Calculated results with some random noise added

At the approximate r2SCAN level, the Ta interstitial in charge state +5 in polar orthorhombic HfO2 shows a migration energy (along [0 0 1]) of 2.77 eV.